Estimates, from a fitted model

For each compound: ML-estimated enthalpy of formation [eV atom⁻¹]; ML-estimated average volume per atom [Å³]; ML-estimated total thermal conductivity [W/(cm K)]
F6TeTi is -2.75, 15.83, 0.0141
Cr6Rb8SO25 is -1.96, 17.85, 0.0130
Ag3Cr2Al18 is -0.10, 16.27, 0.163
Cd3Te2Br2 is -0.72, 31.4, 0.0064
BaRb2F4 is -3.44, 21.8, 0.0130
Os2Er is -0.31, 17.55, 0.106
Sn3Ag25TlSe20 is -0.21, 23.0, 0.00243
ZrSr2O4 is -3.51, 15.08, 0.0282
SrSeS3 is -1.03, 25.0, 0.0100
V5Te4 is -0.49, 20.0, 0.0341
Ge3Pd2 is -0.37, 16.74, 0.277
Sn2La is -0.72, 28.6, 0.118
CoInO3 is -1.56, 10.30, 0.086
MnTm is -0.07, 21.3, 0.104
GdAsS4 is -1.02, 23.4, 0.0192
Sc3K6SiF19 is -3.73, 14.86, 0.0192